Formula  Space group  Functional  Reflectance (550 nm) [%]
TiPd4Zn3  I4/mmm  ML-r²SCAN  59.6